Formula  Symmetry  Case  Method  Isotopically pure lattice thermal conductivity [W/(m K)]
YAgTh₂Te₆  C2/m  T = 300 K  ML-r2SCAN meta-GGA  0.93